ordered SnZn0.5Mg0.5O3 (R3) | ML-r2SCAN+U (remark: without LO-TO splitting) | highest optical phonon frequency at Γ 653 cm^-1
Ac(OH)3 (P63/m) | ML-r2SCAN meta-GGA (remark: without LO-TO splitting) | highest optical phonon frequency at Γ 3775 cm^-1
SrVWO6 (P-31c) | ML-r2SCAN meta-GGA (remark: without LO-TO splitting) | highest optical phonon frequency at Γ 778 cm^-1
chalcopyrite copper aluminum ditelluride | ML-r2SCAN+rVV10 (remark: without LO-TO splitting) | highest optical phonon frequency at Γ 323 cm^-1
barium orthotitanate (Ba2TiO4) (P21/c) | ML-r2SCAN meta-GGA (remark: without LO-TO splitting) | highest optical phonon frequency at Γ 786 cm^-1
Sr4Ta3VO12 (I41/a) | ML-r2SCAN meta-GGA (remark: without LO-TO splitting) | highest optical phonon frequency at Γ 803 cm^-1
Ba4PdSn3O12 (Im-3m) | ML-r2SCAN+U (remark: without LO-TO splitting) | highest optical phonon frequency at Γ 723 cm^-1
barium zirconium borate (BaZr(BO3)2) (R-3) | ML-r2SCAN meta-GGA (remark: without LO-TO splitting) | highest optical phonon frequency at Γ 1264 cm^-1